Estimates from a network trained on simulations for materials that may not exist (not first-principles results)

At the ML-r2SCAN with HSE06 band edges level, a Gd substitutional on Ba (GdBa) in monoclinic Ba2MgGa2P4 (No. 12) (remark: further charges may be stable; 4f levels left out) shows a (0/1+) charge transition level above the VBM of 0.88 eV. At the ML-HSE06 hybrid DFT level, an O vacancy (VO) in monoclinic ThAs8O18 (No. 15) (remark: further charges may be stable) shows a (0/1+) charge transition level above the VBM of 1.87 eV. At the ML-DD-RSH-CAM level, a H interstitial defect (H_i) in orthorhombic WMoS4 (No. 38) (remark: further charges may be stable) shows a (0/1+) charge transition level above the VBM of 0.97 eV. At the ML-HSE06 hybrid DFT level, the I self-interstitial (I_i) in monoclinic La4SbO4I (No. 10) (remark: further charges may be stable) shows a (0/1+) charge transition level above the VBM of 0.34 eV.